# Approximate values from a learned model for materials that may not exist

With ML-r2SCAN+rVV10, we obtain for Pt₂TiS₆ in No. 12 a predicted band gap of 0.7 eV. Calculations on interstitial H in Zn3Mo2O9 in P21/m with ML-DD-RSH-CAM (remark: further charges may be stable) yield a transition level above valence band (+1/0) of 4.5 eV. With ML-DFT-r2SCAN, we obtain for a neutral O vacancy in La3Lu3O8 in I-43m (O-rich) a formation energy of 6.7 eV. With ML-r2SCAN+rVV10 with HSE06 band edges, we obtain for Fm-3m NaF(100) on Pm-3m Ca3SnO(100) a valence offset (film less substrate) of -7.2 eV. With ML-DFT-r2SCAN, we obtain for amorphous In39Al34Si17Zn10 oxide (remark: a learned potential made the glass) a static dielectric constant of 11. Calculations on a dilute Al impurity in Ti in No. 194 with ML-DFT-r2SCAN yield a heat of solution from its element of -1.0 eV. Calculations on an amorphous SiO₂/HfO₂ stack with a layer of thulium oxide at a cation areal density of 3.6×10¹⁴ cm⁻² with ML-DFT-r2SCAN (remark: a learned potential made the glass; this method failed a lab check; the HfO2 is largely crystalline) yield a threshold shift of -0.24 V. Calculations on Sn₄Sb₄H₄CS in No. 1 with ML-r2SCAN+rVV10 yield a mean electron effective mass of 0.3 m_e. With ML-r2SCAN+rVV10, we obtain for AgCd₂InSe₃Te in No. 1 a bulk modulus of 49 GPa. Calculations on Ba vacancy in Ba8Pt3S5 in P4/mmm with ML-DFT-HSE06 (remark: further charges may be stable) yield a transition level above valence band (+1/0) of 0.3 eV. Calculations on a-Al₂O₃-SiO₂-Y₂O₃ (molar ratio 48.4:36.1:15.6) with ML-DFT-r2SCAN (remark: a learned potential made the glass) yield a predicted gap with tail states of 4.4 eV. Calculations on Zr₃Ni₄Bi₄ in No. 8 with ML-HSE06 with spin-orbit coupling yield a predicted band gap of 0.5 eV. Calculations on Sr₂YIrSb₆ in No. 225 with ML-DFT-PBEsol yield a phonon-limited resistivity at 300 K of 55 μΩ cm. With ML-DFT-r2SCAN, we obtain for SnOs₂Nb₄Mo in No. 166 a predicted band gap of 0.0 eV. Calculations on Y₇Sb₂₂Pd₁₄Se₁₂ in No. 2 with ML-r2SCAN+rVV10 yield a plasma frequency of 1.9 eV. Calculations on YOF in No. 129 with ML-DFT-r2SCAN yield a hole mass of 1.8 m_e. With ML-DFT-HSE06, we obtain for Ba3SrCa2Se6 in C2/m an electronic permittivity of 4.8. Calculations on a-Si₀.₇₃Sc₀.₂₇O₁.₆N₀.₁₈ with ML-DFT-r2SCAN (remark: a learned potential made the glass) yield a formation energy of -2.9 eV/atom. With an ML model of a dielectric-dependent hybrid + SOC, we obtain for the Ba₀.₅Pb₀.₅ZrO₃/KTa₀.₂₅Nb₀.₇₅O₃ heterojunction, pseudomorphic on AgTaO₃(001) (remark: this method failed a lab check) an electron barrier from the first layer into the second of -1.7 eV. Calculations on a (011̄2)-oriented surface of La₅Th₃Si₆ in No. 146 with ML-DFT-r2SCAN yield a surface energy of 1.1 J/m2. With ML-r2SCAN with HSE06's shift, we obtain for amorphous Sn48Si21Nb20Ti11 oxide (remark: a learned potential made the glass; this method failed a lab check) a predicted Tauc gap of 3.9 eV. With ML-r2SCAN+rVV10, we obtain for a film of Ag(001) on Zr-terminated CaZrO₃(010) (orthorhombic perovskite structure) (remark: this method failed a lab check) a work of separation of 0.9 J/m². With ML-r2SCAN+rVV10, we obtain for single-layer α-In₂Se₃ (octahedral In down) supported on TiC(100) a unrelaxed work of separation of 0.6 J/m². Calculations on ZrAl₃ on a β-Ga₂O₃(010) substrate with ML-r2SCAN with HSE06 band edges (remark: this method failed a lab check) yield an electron barrier of 0.1 eV. With ML-DFT-r2SCAN, we obtain for a TlFe/a-Al₂O₃ stack (remark: a learned potential made the glass; this method failed a lab check) an effective work function of 3.9 eV. Calculations on Na₄MgZn₄Te₇ in No. 4 with ML-r2SCAN+rVV10 yield a shear modulus of 13 GPa. Calculations on Zr₅Pb₃ on an InGaP₂(001) substrate with ML-DFT-r2SCAN yield an interface energy of -0.8 J/m². Calculations on AuGa₅ in No. 12 with ML-DFT-r2SCAN yield a phonon-limited resistivity at 300 K of 19 μΩ cm. Calculations on Ca₄Ta₂Al₅Fe in No. 2 with ML-DFT-r2SCAN yield a predicted band gap of 0.0 eV. With ML-DFT-r2SCAN, we obtain for Yb₄Y₆Sc₁₂Sn₃Rh₂ in No. 99 a plasma frequency of 1.4 eV. Calculations on the β-(In₀.₁₂₅Ga₀.₈₇₅)₂O₃/β-(Al₀.₇₅In₀.₂₅)₂O₃ heterojunction, pseudomorphic on β-Al₁.₂₅In₀.₂₅Ga₀.₅O₃(2̄01) with an ML model of a dielectric-dependent hybrid + SOC (remark: this method failed a lab check) yield a hole barrier from the first layer into the second of 0.2 eV. Calculations on a film of Rh(111) on LaAlO₃(101̄0) (rhombohedral perovskite structure) with ML-r2SCAN+rVV10 with HSE06 band edges yield an electron barrier of 2.4 eV.